# Estimates from a network trained on simulations for known or invented materials (not simulated directly)

formula & symmetry & theory & remark & result \\
\hline
Ga₄Al₁₂Ta₂ScCa₅ & P2 & ML-r²SCAN & - & estimated VBM–CBM gap 0.00 eV \\
orthorhombic LaYO₃(110) covered by orthorhombic YGe₃(001) & - & ML-r2SCAN+rVV10 with HSE06 band edges & this method failed a lab check & n-type Schottky barrier height 2.78 eV \\